# Machine-learning estimates for known or invented materials

At the ML-r2SCAN+rVV10 level, barium titanate (100) (Amm2) on a lithium bromide (100) (Fm-3m) substrate shows an interface dipole Δ of -1.02 eV.